| Crystal | Symmetry | System | Functional | Barrier height for migration [eV] |
|---|---|---|---|---|
| rhombohedral In2MgGeO6 | R3 | migration of the O vacancy, ion charge: -2, path: the easiest | ML-HSE06 on a learned potential's paths | 1.15 |
| AlMo4N3 | P63/mmc | N migration by the vacancy mechanism, path: the easiest | ML-r2SCAN on a learned potential's paths | 2.24 |
| cubic CeSrKSbO6 | F-43m | Sr_i migration, ion charge: 2, path: the easiest | ML-HSE06 on a learned potential's paths | 0.86 |
| orthorhombic LaMgSc3 | Cmcm | migration of the Sc vacancy, path: the easiest | ML-r2SCAN on a learned potential's paths | 0.61 |
| rhombohedral PtBi2SrO6 | R3 | migration of the O vacancy, ion charge: -2, path: the easiest | ML-HSE06 on a learned potential's paths | 0.75 |
| cubic InY | Pm-3m | In_i migration, path: the easiest | ML-r2SCAN on a learned potential's paths | 0.33 |
| rhombohedral Hf2AsN2 | R-3m | migration of the Hf vacancy, path: the easiest | ML-r2SCAN on a learned potential's paths | 2.50 |
| orthorhombic W2KN4 | Pmm2 | migration of the N vacancy, path: the easiest | ML-r2SCAN on a learned potential's paths | 1.18 |
| Sb3(NO3)2(N3) | Cmc21 | Sb migration by the vacancy mechanism, charge: 1, path: the easiest | ML-r2SCAN on a learned potential's paths | 1.10 |
| SrSe | Fm-3m | Se migration by the vacancy mechanism, charge: -2, path: the easiest | ML-HSE06 on a learned potential's paths | 1.83 |
| Y13N15 | P4/nmm | Y migration by the interstitial mechanism, charge: 3, path: the easiest | ML-r2SCAN on a learned potential's paths | 1.96 |
| hexagonal Sc5Ge3 | P6_3/mcm | migration of the Sc vacancy, path: the easiest | ML-r2SCAN on a learned potential's paths | 1.33 |
| tetragonal Ru2AcP2 | I4/mmm | migration of the Ac vacancy, path: the easiest | ML-r2SCAN on a learned potential's paths | 2.44 |
| tetragonal PbCaS2 | I4_1/amd | migration of the Pb vacancy, ion charge: 3, path: the easiest | ML-HSE06 on a learned potential's paths | 1.64 |
| orthorhombic Zn2MoO3Br2 | Pccn | Zn_i migration, ion charge: 2, path: the easiest | ML-HSE06 on a learned potential's paths | 0.58 |
| rhombohedral Sn3Sr14As12 | R3 | migration of the Sn vacancy, ion charge: 2, path: the easiest | ML-r2SCAN+rVV10 on a learned potential's paths | 1.86 |
| monoclinic IrEr2K3S6 | C2/m | migration of the S vacancy, ion charge: -2, path: the easiest | ML-HSE06 on a learned potential's paths | 1.55 |
| cubic PdHf | F-43m | Pd_i migration, path: the easiest | ML-r2SCAN on a learned potential's paths | 0.44 |
| rhombohedral MoDy6O12 | R-3 | migration of the O vacancy, ion charge: -2, path: the easiest | ML-r2SCAN on a learned potential's paths | 0.94 |
| rhombohedral Al3CuO6 | R-3 | migration of the O vacancy, ion charge: -2, path: the easiest | ML-r2SCAN on a learned potential's paths | 1.39 |
| orthorhombic NpPb2O5 | Immm | migration of the O vacancy, ion charge: -2, path: the easiest | ML-HSE06 on a learned potential's paths | 0.47 |
| triclinic BaSiP2 | P-1 | Ba_i migration, ion charge: 2, path: the easiest | ML-r2SCAN on a learned potential's paths | 0.61 |
| monoclinic PuNiMgO6 | C2/c | migration of the O vacancy, ion charge: -2, path: the easiest | ML-r2SCAN+U on a learned potential's paths | 0.87 |
| Sn5Si2Te2 | Cmce | Sn migration by the vacancy mechanism, path: the easiest | ML-r2SCAN on a learned potential's paths | 0.74 |